# Neural-network predictions for known or invented materials

Formula & Symmetry & Case & Theory & Ionization potential [eV] \\
\hline
Ca$_3$InAs$_3$ & P6$_3$/m, No. 176 & (0001) facet & ML-DFT (r2SCAN) & 4.3 \\
MnV$_3$O$_6$ & R$\bar{3}$, No. 148 & (21$\bar{3}$1) facet & ML-DFT (r2SCAN) & 4.4 \\
MgIn2SiAs4 & I-42m & (102) surface & ML-r²SCAN+rVV10 & 5.3 \\
Ac$_2$Ag$_3$PSe$_7$ & I4/m, No. 87 & (110) facet & ML-r²SCAN+rVV10 & 5.1 \\
La$_2$Cu$_2$Ti$_3$O$_{10}$ & Cmce, No. 64 & (010) facet & ML-DFT (r2SCAN) & 5.5 \\
MgCrIrS$_4$ & Imma, No. 74 & (110) facet & ML-DFT (r2SCAN) & 5.1 \\
Ba$_3$Zr$_2$O$_7$ & I4/mmm, No. 139 & (001) facet & ML-r²SCAN+rVV10 & 4.0 \\
Cs$_2$MgMnH$_6$ & P$\bar{3}$m1, No. 164 & (02$\bar{2}$1) facet & ML-r²SCAN+rVV10 & 2.3 \\
Sr2Lu2O5 & P21/c & (001) surface & ML-DFT (r2SCAN) & 4.6 \\
KNbB$_2$O$_6$ & Cmc2$_1$, No. 36 & (110) facet & ML-r²SCAN+U & 6.4 \\
Ba$_4$Al$_2$Te$_2$O$_5$ & P4/mbm, No. 127 & (100) facet & ML-DFT (r2SCAN) & 3.4 \\
La$_3$SbS$_3$ & Pm$\bar{3}$m, No. 221 & (100) facet & ML-DFT (r2SCAN) & 4.0 \\
InZr$_3$N$_5$ & Cmcm, No. 63 & (130) facet & ML-DFT (r2SCAN) & 4.1 \\
Hg$_2$CaF$_6$ & Cmce, No. 64 & (131) facet & ML-DFT (r2SCAN) & 7.9 \\
Sc$_2$Cr$_2$FeF$_{14}$ & P$\bar{4}$n2, No. 118 & (001) facet & ML-r²SCAN+U & 6.3 \\
BaTaNbO6 & P312 & (2-1-12) surface & ML-DFT (r2SCAN) & 7.0 \\